Estimates, from a fitted model

# ML-estimated band-gap energy [eV]; ML-estimated formation enthalpy [eV atom⁻¹]; ML-estimated melting temperature [kelvins]; ML-estimated rigidity modulus [GPa]; ML-estimated ε_0
Sb$_{0.8}$Cr$_{0.2}$Br | 1.00, -0.54, 644, 10.4, 14.8
Ca$_{2}$CdO$_{8}$Te$_{2}$ | 3.71, -2.02, 1497, 57, 14.4
KNd$_{2}$OsO$_{6}$ | 1.43, -2.63, 1863, 47.7, 17.6
CsPrZn0.4Ni0.6Te3 | 0.70, -1.16, 1253, 12.9, 13.0
FeCr$_{2}$Te$_{0.08}$S$_{3.92}$ | 0.93, -0.72, 1614, 39.3, 22.1
MoI2O6 | 2.47, -0.99, 764, 21.9, 14.8
HoSCl | 3.69, -2.48, 1531, 19.9, 10.5
KPb$_{2}$I$_{2}$F$_{3}$ | 3.27, -1.87, 824, 12.0, 25.1